A fitted model's guesses for possibly hypothetical materials.

monoclinic C$_{4}$H$_{4}$N$_{4}$O$_{2}$Li(10$\bar{2}$) slab in P2$_{1}$/c, from the bulk band edges | ML-HSE06 | IP 7.14 eV
orthorhombic K$_{2}$Na$_{2}$Pu$_{6}$TlInO$_{24}$(010) slab in Imm2, from the bulk band edges | ML-HSE06 | IP 6.44 eV
tetragonal CaSiSb$_{2}$(310) slab in I$\bar{4}$2d, from the bulk band edges | ML-r²SCAN+rVV10 | IP 4.18 eV
orthorhombic tin tetrafluoride (SnF$_{4}$) in Fdd2, (010) face, from the bulk band edges | ML-r2SCAN | IP 11.30 eV